Calculated results with some random noise added

Task: estimate the approximate HSE06 result for F on O's site next to N on O's site in hexagonal La2O3 (remark: F_O–N_O(+2) has rearranged away from the named sites; the host may rearrange around F_O–N_O(+2); the host may rearrange around N_O(+1)).
Answer: binding energy (attraction positive) for F_O(+1) + N_O(+1) → F_O–N_O(+2) 0.2 eV

Task: estimate the approximate HSE06 result for the nearest-neighbour configuration of Ti occupying one Hf site and S substituting for O in monoclinic HfO2 (P21/c).
Answer: energy of the +4/+2 transition below the conduction band bottom 3.96 eV

Task: estimate the approximate r2SCAN result for S migration by the interstitial mechanism in ZrO2 (P21/c) (monoclinic, charge +2).
Answer: migration barrier (within the (1 0 0) plane) 2.54 eV

Task: estimate the approximate HSE06 result for a Hf_Si substitution paired with tin at a silicon site in low quartz (SiO2).
Answer: binding energy associated with Hf_Si(0) + Sn_Si(0) → Hf_Si–Sn_Si(0) 0.05 eV

Q: What does approximate HSE06 give for the nearest-neighbour configuration of the H_i defect and the Be-on-Al substitution in wurtzite AlN?
A: The binding energy of the complex formed via Be_Al(-1) + H_i(+1) → Be_Al–H_i(0) is 1.98 eV.

Q: What does approximate HSE06 give for germanium on the silicon site paired with interstitial nickel in silicon (remark: Ge_Si–Ni_i(+1) is lower with its parts further apart; Ge_Si–Ni_i(0) is lower with its parts further apart)?
A: The transition level for +1/0 relative to the VBM is -0.19 eV.

Task: estimate the approximate r2SCAN result for substitutional F on the O sublattice diffusing with a O vacancy in charge state +3 in bixbyite In2O3 (remark: The guest and the vacancy have formal charges of one sign, so they may repel, and be kept together only by the definition).
Answer: long-range migration barrier (in all three dimensions) 1.12 eV

Q: What does approximate HSE06 give for the Fe_Ga-H_i complex in wurtzite GaN?
A: The CBM-referenced depth of ε(+1/0) is 1.3 eV.

Task: estimate the approximate HSE06 result for As on Si's site next to interstitial C in 4H-SiC.
Answer: binding energy for As_Si(+1) + C_i(-1) → As_Si–C_i(0) 0.86 eV

Task: estimate the approximate HSE06 result for La on Zr's site next to N on O's site in Hf0.5Zr0.5O2 in hafnia's polar orthorhombic form, with Hf and Zr in alternate (001) planes.
Answer: binding energy with pair and constituents neutral 1.62 eV

Task: estimate the approximate r2SCAN result for germanium migration by the vacancy mechanism in Sc2O3 (Ia-3) (bixbyite, on Sc's site, paired with a vacancy of Sc, charge -2).
Answer: migration barrier (in all three dimensions) 2.12 eV

Q: What does approximate HSE06 give for Ca on Al's site next to a vacancy of O in α-Al2O3?
A: The energy released by the reaction Ca_Al(-1) + v_O(+1) → Ca_Al–v_O(0) is 1.82 eV.

Q: What does approximate HSE06 give for the C_B-O_N pair in BN (F-43m)?
A: The pair binding energy at total charge 0 is 2.92 eV.

Task: estimate the approximate HSE06 result for an Ag atom occupying a Zn site next to Na on the Zn site in B4 ZnO (remark: a level of Na_Zn may be missing).
Answer: binding energy of the complex formed via Ag_Zn(0) + Na_Zn(-1) → Ag_Zn–Na_Zn(-1) -0.1 eV